Within ML-DFT (r2SCAN), Hf3AlC in Cmcm (remark: without LO-TO splitting) is found to have a top optical phonon of 589 cm-1. The Si(Te) defect in ordered Sn0.5Ge0.5Te in Pm was studied in an ML model of the study of a defect (r2SCAN+rVV10, against HSE06's band edges) (remark: further charges may be stable), where its defect's formation energy in mid-gap, under the growth that favours it equals 1.3 eV. Within ML-r2SCAN on a learned potential's paths, S migration by the interstitial mechanism in FeGe8S8 in Pnma (path: the easiest) is found to have a migration barrier of 0.6 eV. Within ML-hybrid DFT (HSE06), ZrWTe4 in P-6m2 is found to have an estimated band gap of 0.1 eV.